Machine-learning estimates, not calculations

Y2O3 (Ia-3), interstitial Bi carrying total charge +3, bixbyite
functional: estimated r2SCAN
migration enthalpy: 1.65 eV

Al2O3 (R-3c), C interstitial carrying total charge +2, corundum
functional: surrogate HSE06
hopping barrier for long-range diffusion: 3.02 eV

polar orthorhombic HfO2, La in place of one Hf atom paired with an extra, interstitial Li atom
functional: surrogate HSE06
remark: shallow levels aren't counted
transition level above valence band (-2/-3): 6.03 eV

zircon-type ZrSiO4, N on O's site next to Ti on Zr's site
functional: surrogate HSE06
remark: shallow levels aren't counted
ε(+5/+4) referenced to the valence band edge: 0.81 eV